Estimates for ideal, clean interfaces

| compound | functional | work of separation [J/m²] |
|---|---|---|
| Fm-3m Cu(110) on Pm-3n W(111) | ML-predicted r²SCAN+rVV10 | 4.87 |